According to ML-DFT-r2SCAN, Ta₂Nb₁₄Ag₁₄SbPt (space group R3m, rhombohedral) (remark: without LO-TO splitting) has a highest Γ-point phonon frequency of 256 cm-1.